Surrogate-model predictions

According to estimated r²SCAN, Mn migration by the vacancy mechanism in ZrO2 in P21/c (monoclinic, on Zr's site, paired with a vacancy of Zr, charge -3) has a migration barrier of 2.92 eV.
According to ML-r²SCAN, W migration by the interstitial mechanism in Si in Fd-3m (diamond-cubic, charge +1) has a migration barrier of 1.66 eV.
At the ML-estimated HSE06 level, calcium on the boron site complexed with zirconium on the boron site in h-BN (remark: shallow levels aren't counted) shows a transition level above valence band (0/-1) of 4.46 eV.
According to ML-predicted HSE06, boron on the carbon site complexed with gallium on the carbon site in 4H-SiC has a binding energy (positive if they attract) (B_C(0) + Ga_C(+1) → B_C–Ga_C(+1)) of 1.27 eV.
According to ML-estimated HSE06, C on F's site next to Mg on Ca's site in CaF2 in Fm-3m has a binding energy (positive if they attract) (Fermi level at mid-gap) of 0.87 eV.
According to ML-predicted HSE06, silicon on the tin site complexed with silicon on the tin site in rutile SnO₂ in P4₂/mnm, #136 has a binding energy (positive if they attract) (Si_Sn(0) + Si_Sn(0) → Si_Sn–Si_Sn(0)) of 0.27 eV.
At the estimated HSE06 level, scandium on the hafnium site complexed with the oxygen self-interstitial in HfZrO₄ in Pc, #7 (alloy with ordered site occupancy) shows a binding energy (positive if they attract) (between neutral defects) of 0.67 eV.
According to ML-estimated r²SCAN, interstitial palladium diffusion in InP (q=+2) has a migration barrier of 0.77 eV.
At the surrogate HSE06 level, B on Al's site next to Ti on Al's site in zinc-blende AlAs in F-43m shows a binding energy (positive if they attract) (B_Al(0) + Ti_Al(+1) → B_Al–Ti_Al(+1)) of 0.02 eV.
At the ML-estimated HSE06 level, interstitial copper complexed with interstitial hydrogen in α-quartz SiO₂ shows a binding energy (positive if they attract) (Cu_i(+2) + H_i(+1) → Cu_i–H_i(+3)) of -1.79 eV.
At the surrogate HSE06 level, selenium on the oxygen site complexed with silicon on the hafnium site in baddeleyite-type HfO₂ shows a binding energy (positive if they attract) (Se_O(+4) + Si_Hf(0) → Se_O–Si_Hf(+4)) of 3.07 eV.
According to ML-r²SCAN, titanium-vacancy-assisted migration of titanium-site beryllium in TiO₂ in P4₂/mnm, #136 (rutile, q=-6) has a migration barrier of 1.48 eV.
At the ML-estimated HSE06 level, silver on the gallium site complexed with interstitial cobalt in GaAs shows a binding energy (positive if they attract) (between neutral defects) of 1.73 eV.
According to surrogate HSE06, indium on the lanthanum site complexed with scandium on the lanthanum site in hexagonal La₂O₃ has a binding energy (positive if they attract) (Fermi level at mid-gap) of 0.19 eV.
According to ML-estimated HSE06, silver on the aluminum site complexed with germanium on the aluminum site in rhombohedral perovskite LaAlO₃ has a binding energy (positive if they attract) (Ag_Al(-2) + Ge_Al(0) → Ag_Al–Ge_Al(-2)) of 0.09 eV.
At the ML-predicted HSE06 level, arsenic on the nitrogen site complexed with zirconium on the aluminum site in AlN (remark: shallow levels aren't counted) shows a transition level above valence band (+2/+1) of 0.74 eV.